Properties predicted by machine learning (not simulated directly).

When melt-quenched amorphous Si<sub>0.51</sub>Sr<sub>0.34</sub>La<sub>0.15</sub>O<sub>x</sub> is calculated with ML-r2SCAN meta-GGA (remark: a learned potential made the glass), the per-atom formation energy is -3.23 eV per atom.
We ran ML-r2SCAN meta-GGA on amorphous Si50Y50 oxide (remark: a learned potential made the glass) and found that its per-atom formation energy is -3.38 eV per atom.
When melt-quenched amorphous Si<sub>0.46</sub>Y<sub>0.26</sub>Sc<sub>0.15</sub>Al<sub>0.13</sub>O<sub>x</sub> is calculated with ML-r2SCAN meta-GGA (remark: a learned potential made the glass), the per-atom formation energy is -3.29 eV per atom.
When amorphous Si25Ga11Ge11Se53 is calculated with ML-r2SCAN+D3 (remark: a learned potential made the glass), the per-atom formation energy is -0.28 eV per atom.
We ran ML-r2SCAN+D3 on melt-quenched amorphous Si–As–S (21 at.% Si, 16 at.% As and 63 at.% S) (remark: a learned potential made the glass) and found that its per-atom formation energy is -0.42 eV per atom.
When amorphous Al51La40As9 oxide is calculated with ML-r2SCAN meta-GGA (remark: a learned potential made the glass), the per-atom formation energy is -3.29 eV per atom.
When melt-quenched amorphous Si<sub>0.4</sub>La<sub>0.33</sub>Y<sub>0.27</sub>O<sub>x</sub> is calculated with ML-r2SCAN meta-GGA (remark: a learned potential made the glass), the per-atom formation energy is -3.46 eV per atom.
When amorphous Ti34Si31Sc27La8 oxynitride with 23% N is calculated with ML-r2SCAN meta-GGA (remark: a learned potential made the glass), the per-atom formation energy is -2.75 eV per atom.